Surrogate-model predictions

o-HfO<sub>2</sub> (Pca2<sub>1</sub>), Ni–Se defect pair (Ni<sub>i</sub>–Se<sub>O</sub>) / ML-HSE06 / binding energy (positive if they attract) (between neutral defects): 0.6 eV